Within ML-r²SCAN, ZnTi₃Sr₅RaO₁₃ in C2/m, No. 12 is found to have a heat of formation of -3.17 eV/atom.
RbLu(SeO3)2 in P63mc was studied in ML-r²SCAN, where its heat of formation equals -1.90 eV/atom.
Within ML-r²SCAN, TiVMoGa in P4mm is found to have a heat of formation of -0.30 eV/atom.
CaIrSn3 in C2/m was studied in ML-r²SCAN, where its heat of formation equals -0.43 eV/atom.
VO(HPO₄)·4H₂O in P-1, No. 2 was studied in ML-r2SCAN+U+rVV10, where its heat of formation equals -1.53 eV/atom.
Pt₉Hg₂Sc₁₂ in P2₁/m, No. 11 was studied in ML-r2SCAN+rVV10, where its heat of formation equals -1.14 eV/atom.
Within ML-r²SCAN, Pd₉Nb₂Y in I4/mmm, No. 139 is found to have a heat of formation of -0.56 eV/atom.
Within ML-HSEsol, strontium scandate in R3m, No. 160 is found to have a heat of formation of -3.50 eV/atom.